Machine-learning estimates, not calculations

Zr₃O(0001)/TiAlN₂(001) [rock salt (100)] stack
functional: estimated r²SCAN+rVV10
work of separation: 3.37 J m⁻²

hexagonal C(0001)/Pd₃S(111) stack
functional: estimated r²SCAN+rVV10
work of separation: 0.67 J m⁻²

FePt(100)/Au(100) stack
functional: estimated r²SCAN+rVV10
work of separation: 3.57 J m⁻²

CuSe₂(010)/Ni₃N(112̄1) stack
functional: estimated r²SCAN+rVV10
work of separation: 1.99 J m⁻²

YB₂(101̄1)/FeNi₃(111) stack
functional: estimated r²SCAN+rVV10
work of separation: 3.35 J m⁻²

La(111)/B-terminated TaB₂(0001)
functional: estimated r²SCAN+rVV10
remark: this method has passed no lab check, and failed one on pairs that react
work of separation: 3.77 J m⁻²

RbAu(100)/LiCl(100) stack
functional: estimated r²SCAN+rVV10
work of separation: 0.3 J m⁻²

Cr(100)/NdSe₂(100) stack
functional: estimated r²SCAN+rVV10
remark: this method failed a lab check: work of separation
work of separation: 1.74 J m⁻²